Properties predicted by machine learning for real and hypothetical materials:

At the ML-PBE0 level, Br on O's site in Ga2O3 [C2/m] (remark: further charges may be stable) shows a (0/+) thermodynamic transition level above the valence band edge of 4.61 eV.

According to ML-r²SCAN+rVV10, the (130) surface of SrBiO2Br [Cmcm] has a surface energy of 0.56 J/m2.

According to ML-r²SCAN+rVV10, NaPbSbO$_5$ [#15] has a mean κ$_{lat}$ at 300 K with no phonon–isotope scattering (r2SCAN phonon BTE) of 2.21 W/(m·K).

According to an ML model of a dielectric-dependent hybrid + SOC, the β-(Al$_{0.75}$Ga$_{0.25}$)$_2$O$_3$–β-Al$_{1.25}$In$_{0.5}$Ga$_{0.25}$O$_3$ heterointerface grown on β-AlGaO$_3$(001) (remark: this method failed a lab check) has a band offset VBM(first layer) − VBM(second layer) of -0.33 eV.

At the ML model of a dielectric-dependent hybrid + SOC level, the Ba$_{0.5}$Pb$_{0.5}$Hf$_{0.25}$Ti$_{0.75}$O$_3$–Ba$_{0.5}$Sr$_{0.5}$GeO$_3$ heterointerface grown on KTa$_{0.5}$Nb$_{0.5}$O$_3$(001) (remark: this method failed a lab check) shows a band offset VBM(first layer) − VBM(second layer) of 0.42 eV.

At the ML-DFT-r2SCAN level, BaIn4Te7 [Pc] shows a rigidity modulus of 8.3 GPa.

At the ML-PBE0 level, Ba$_6$Al$_2$Ag$_3$C$_6$N$_{13}$ [#119] shows an E$_{form}$ of -0.59 eV per atom.

At the ML-r²SCAN+rVV10 level, Pnma GeS(100) on Pnma TiSi(001) (remark: this method failed a lab check) shows a work of separation W$_{sep}$ of 1.22 J/m2.

At the ML-DFT-r2SCAN level, the (101) YPt$_3$Si$_2$ surface [#12] shows a surface energy of 1.47 J/m2.

According to ML-HSE06 + SOC, the Al$_{0.125}$Ga$_{0.875}$As$_{0.5625}$Sb$_{0.4375}$–Zn$_{0.3125}$Cd$_{0.6875}$Se$_{0.9375}$Te$_{0.0625}$ heterointerface grown on InAs(110) (remark: this method failed a lab check) has a band offset VBM(first layer) − VBM(second layer) of 1.13 eV.

At the ML-r²SCAN+U level, Mg$_3$NiFe$_2$Rh$_2$Br$_4$O$_{16}$ [#10] shows an E$_{form}$ of -1.38 eV per atom.

At the ML-DFT-r2SCAN level, Cd$_{16}$MnSi$_{15}$N$_{32}$ [#1] shows a predicted bandgap of 0.52 eV.

According to ML-DFT-r2SCAN, the (010) surface of Cs3Ga2(AsO4)3 [Cm] (from the bulk band edges) has an ionization potential of 7.05 eV.

According to an ML model of a learned potential, amorphous germanium-arsenic-sulfur (8 at.% Ge, 42 at.% As and 50 at.% S) has a dens. of 3.16 g/cm3.

At the ML model of the study of a defect (r²SCAN+rVV10, against HSE06's band edges, with one trapped carrier's self-interaction removed) level, Cd-site In in HgCd$_2$S$_3$ [#9] (remark: further charges may be stable) shows a mid-gap defect formation energy in the most favourable chemical-potential limit of -0.42 eV.

According to ML-DFT-r2SCAN, a neutral vacant O site in TaNb(PO$_4$)$_3$ [#127] (O-rich) has a ΔE$_f$ of 4.29 eV.

According to ML-r²SCAN+rVV10 with HSE06 band edges, SrGeTeO$_6$ (0001) grown on InGaO$_3$ (11$\bar{2}$0) has a band offset VBM(film) − VBM(substrate) of -1.05 eV.

At the ML-DFT-r2SCAN level, amorphous SiO2/HfO2 with an oxide layer of 75% Sr and 25% Zr (remark: a learned potential made the glass; this method failed a lab check; the HfO2 is largely crystalline) shows a ΔVt of -0.946 V.

At the ML-r²SCAN+rVV10 with HSE06 band edges level, GaAs (110) grown on NbFeSb (110) shows a band offset VBM(film) − VBM(substrate) of -0.15 eV.

According to ML-DFT-r2SCAN, largely disordered Hf3Be on amorphous ZrO2 (remark: a learned potential made the glass; this method failed a lab check) has an effective metal work function of 3.60 eV.

At the ML-r²SCAN with HSE06 band edges level, Bi-site Pt in Bi$_3$Ga$_5$O$_{12}$ [#230] (in the growth that favours it most) (remark: further charges may be stable) shows a midgap formation energy of 1.90 eV.

At the ML-r²SCAN with HSE06 band edges level, PtGe on AlGaN2(0001) (remark: this method failed a lab check) shows a barrier height Φ$_{Bn}$ of 2.11 eV.

At the ML-r²SCAN+rVV10 level, Ta$_2$AlC (0001) covered by BaO$_2$ (110) (remark: this method failed a lab check) shows a work of separation W$_{sep}$ of 4.66 J/m2.

According to ML-HSE06 + SOC, the AlGaAs (Al fraction 0.5)–InAlAs (In fraction 0.3125) heterointerface grown on GaAs(001) (remark: this method failed a lab check) has a band offset VBM(first layer) − VBM(second layer) of -0.03 eV.